At the ML-r2SCAN level, La2TiRh5B2 (lanthanum titanium rhodium boride) in #127 shows a real dielectric function ε1(633 nm) of 6.3.